Machine-learning estimates, not calculations

With surrogate HSE06, we obtain for indium substituting for silicon beside silver replacing a carbon atom in 4H-SiC (remark: shallow levels aren't counted) a (0/-1) level measured from the valence band maximum of 1.46 eV.